compound & symmetry & theory & reflectivity (650 nm) [%] \\
\hline
Au₂N₆Ti₇ & P-3m1 & ML-r²SCAN & 65.4 \\
Ge₈LaZn₄ & I4/mmm & ML-r²SCAN & 67.0 \\
Ga₈Ir₂PtSc₇ & P2/m & ML-r²SCAN & 54.2 \\
Al₆Ba₁₂Ca₆Ge₂₇Sr₁₀ & R3m & ML-r²SCAN & 42.4 \\